# Neural-network predictions

Zn0.5625Cd0.4375S/Si0.0625Ge0.9375 heterostructure, (001) orientation, at the in-plane lattice constant of InP; ML-HSE06+SOC (remark: this method failed a lab check); valence band offset ΔEv (positive if lower in the second layer) -1.83 eV